Crystal	Theory	Remark	Electron barrier from In₀.₅Ga₀.₅As into GaAs [eV]
In0.5Ga0.5As/GaAs on GaSb(110)	ML-HSE06 + spin-orbit coupling	this method failed a lab check	0.03